Machine-learning estimates, not calculations

TiSi₂(111) (C54 type) with a K(110) overlayer was studied in estimated r²SCAN+rVV10 (remark: this method has passed no lab check, and failed one on pairs that react), where its interfacial cleavage energy equals 1.02 J/m².